Machine-learning estimates, not calculations

- h-boron nitride in P6$_3$/mmc, S-Y pair ($\mathrm{S_{N}}$–$\mathrm{Y_{B}}$): surrogate DFT-HSE06 binding energy (Fermi energy at the conduction band edge, isolated defects minus complex) 1.73 eV
- bixbyite indium oxide, Ba-Zn pair ($\mathrm{Ba_{In}}$–$\mathrm{Zn_{In}}$): ML-predicted DFT-HSE06 binding energy (Fermi level at the host's own trapped hole's level, isolated defects minus complex) 0.81 eV
- 4H-SiC in P63mc, Ca on C's site next to Te on C's site: ML-DFT-HSE06 binding energy (($\mathrm{Ca_{C}}$–$\mathrm{Te_{C}}$)[2−] formed from $\mathrm{Ca_{C}}$[2−] + $\mathrm{Te_{C}}$[0], isolated defects minus complex) 0.64 eV
- diamond cubic silicon in Fd$\bar{3}$m, H-Zn pair ($\mathrm{H_{Si}}$–$\mathrm{Zn_{Si}}$): surrogate DFT-HSE06 binding energy (($\mathrm{H_{Si}}$–$\mathrm{Zn_{Si}}$)[2−] formed from $\mathrm{H_{Si}}$[−] + $\mathrm{Zn_{Si}}$[−], isolated defects minus complex) 0.73 eV
- wurtzite zinc oxide in P6$_3$mc, vacancy-Co pair ($\mathrm{V_{O}}$–$\mathrm{Co_{i}}$): ML-estimated DFT-HSE06 binding energy (($\mathrm{V_{O}}$–$\mathrm{Co_{i}}$)[4+] formed from $\mathrm{V_{O}}$[2+] + $\mathrm{Co_{i}}$[2+], isolated defects minus complex) -1.53 eV
- wurtzite AlN in P63mc, Fe on Al's site next to Li on Al's site: ML-estimated DFT-HSE06 binding energy (Fermi energy at mid-gap, isolated defects minus complex) 0.23 eV
- cubic zinc telluride, tellurium divacancy ($\mathrm{V_{Te}}$–$\mathrm{V_{Te}}$): surrogate DFT-HSE06 binding energy (($\mathrm{V_{Te}}$–$\mathrm{V_{Te}}$)[2+] formed from $\mathrm{V_{Te}}$[0] + $\mathrm{V_{Te}}$[2+], isolated defects minus complex) 0.42 eV
- wurtzite gallium nitride in P6$_3$mc, Mg-Re pair ($\mathrm{Mg_{Ga}}$–$\mathrm{Re_{Ga}}$): ML-estimated DFT-HSE06 binding energy (($\mathrm{Mg_{Ga}}$–$\mathrm{Re_{Ga}}$)[2+] formed from $\mathrm{Mg_{Ga}}$[−] + $\mathrm{Re_{Ga}}$[3+], isolated defects minus complex) 1.35 eV
- cubic boron arsenide in F$\bar{4}$3m, O-Sr pair ($\mathrm{O_{As}}$–$\mathrm{Sr_{B}}$): ML-DFT-HSE06 binding energy (($\mathrm{O_{As}}$–$\mathrm{Sr_{B}}$)[2−] formed from $\mathrm{O_{As}}$[−] + $\mathrm{Sr_{B}}$[−], isolated defects minus complex) 1.92 eV
- zinc-blende ZnSe in F-43m, Ag on Zn's site next to Br on Se's site: ML-estimated DFT-HSE06 binding energy (($\mathrm{Ag_{Zn}}$–$\mathrm{Br_{Se}}$)[0] formed from $\mathrm{Ag_{Zn}}$[−] + $\mathrm{Br_{Se}}$[+], isolated defects minus complex) 0.65 eV
- zinc-blende Si$_{0.5}$Ge$_{0.5}$, Ga-Se pair ($\mathrm{Ga_{Si}}$–$\mathrm{Se_{Ge}}$), ordered arrangement of the alloy atoms: surrogate DFT-HSE06 binding energy (neutral defects, isolated defects minus complex) 1.62 eV
- beta-gallium oxide in C2/m, C-N pair ($\mathrm{C_{O}}$–$\mathrm{N_{i}}$): ML-DFT-HSE06 binding energy (neutral defects, isolated defects minus complex) 1.67 eV
- romarchite (tin monoxide), In-P pair ($\mathrm{In_{Sn}}$–$\mathrm{P_{O}}$): estimated DFT-HSE06 binding energy (($\mathrm{In_{Sn}}$–$\mathrm{P_{O}}$)[−] formed from $\mathrm{In_{Sn}}$[−] + $\mathrm{P_{O}}$[−] + h⁺, isolated defects minus complex) 0.18 eV
- theta-Al2O3 in C2/m, Nb on Al's site next to Y on Al's site: ML-estimated DFT-HSE06 binding energy (Fermi energy at the valence band edge, isolated defects minus complex) -0.1 eV
- monoclinic zirconia, W-F pair ($\mathrm{W_{Zr}}$–$\mathrm{F_{i}}$): ML-estimated DFT-HSE06 binding energy (($\mathrm{W_{Zr}}$–$\mathrm{F_{i}}$)[+] formed from $\mathrm{W_{Zr}}$[2+] + $\mathrm{F_{i}}$[−], isolated defects minus complex) 0.63 eV
- InGaZnO4 in P2/m, Mg on Zn's site next to Sr on In's site, an ordered alloy: ML-DFT-HSE06 binding energy (neutral defects, isolated defects minus complex) -0.01 eV
- cubic zinc sulfide, Cu-Mn pair ($\mathrm{Cu_{Zn}}$–$\mathrm{Mn_{i}}$): ML-estimated DFT-HSE06 binding energy (($\mathrm{Cu_{Zn}}$–$\mathrm{Mn_{i}}$)[−] formed from $\mathrm{Cu_{Zn}}$[−] + $\mathrm{Mn_{i}}$[0], isolated defects minus complex) 0.44 eV
- hexagonal La2O3 in P-3m1, Na on La's site next to Zr on La's site: ML-estimated DFT-HSE06 binding energy (Fermi energy at the conduction band edge, isolated defects minus complex) 0.09 eV
- rutile germanium dioxide in P4$_2$/mnm, C-Hf pair ($\mathrm{C_{O}}$–$\mathrm{Hf_{Ge}}$): ML-estimated DFT-HSE06 binding energy (($\mathrm{C_{O}}$–$\mathrm{Hf_{Ge}}$)[0] formed from $\mathrm{C_{O}}$[0] + $\mathrm{Hf_{Ge}}$[0], isolated defects minus complex) -0.32 eV
- MgO (magnesium oxide) in Fm$\bar{3}$m, Ni-C pair ($\mathrm{Ni_{Mg}}$–$\mathrm{C_{i}}$): estimated DFT-HSE06 binding energy (Fermi energy at mid-gap, isolated defects minus complex) 1.06 eV
- 2H-WSe2 in P63/mmc, vacancy of Se next to interstitial Ni: surrogate DFT-HSE06 binding energy (($\mathrm{V_{Se}}$–$\mathrm{Ni_{i}}$)[−] formed from $\mathrm{V_{Se}}$[−] + $\mathrm{Ni_{i}}$[0], isolated defects minus complex) 1.18 eV
- HfO2 in Pca21, N on O's site next to Te on O's site: surrogate DFT-HSE06 binding energy (neutral defects, isolated defects minus complex) 0.66 eV
- zinc-blende CdTe in F-43m, Hf on Cd's site next to interstitial Cu: estimated DFT-HSE06 binding energy (($\mathrm{Hf_{Cd}}$–$\mathrm{Cu_{i}}$)[3+] formed from $\mathrm{Hf_{Cd}}$[2+] + $\mathrm{Cu_{i}}$[+], isolated defects minus complex) -0.55 eV
- zinc-blende GaP in F-43m, interstitial Cl next to interstitial Li: ML-DFT-HSE06 binding energy (Fermi energy at mid-gap, isolated defects minus complex) 0.69 eV